Surrogate-model predictions

surrogate HSE06 run on diamond cubic Si (Fd-3m), Ag on Si's site next to Sn on Si's site finished: Eb (neutral defects, energy cost of separating the pair) = 0.29 eV
ML-estimated HSE06 run on theta-Al2O3, defect pair of W at the Al position and Be in an interstitial position finished: Eb (neutral defects, energy cost of separating the pair) = 1.4 eV
surrogate HSE06 run on 2H-WS2, defect pair of Ti at the W position and Co in an interstitial position finished: Eb ((Ti_{W}-Co_{i})⁰ from Ti_{W}⁻¹ + Co_{i}⁺¹, energy cost of separating the pair) = 0.79 eV
estimated HSE06 run on alpha-Ge, defect pair of C in an interstitial position and O in an interstitial position finished: Eb ((C_{i}-O_{i})⁰ from C_{i}⁰ + O_{i}⁰, energy cost of separating the pair) = 1.26 eV